These calculated values have been blurred a little, so none is exact

| Compound | Symmetry | System | Functional | Result |
|---|---|---|---|---|
| BN | P63/mmc | Na_int^+1, hexagonal | approximate HSE06 | long-range migration barrier (within the (0 0 1) plane) 0.65 eV |
| 4H-SiC | - | As interstitial, q = +3 | approximate r2SCAN | migration barrier (within the (0 0 1) plane) 1.85 eV |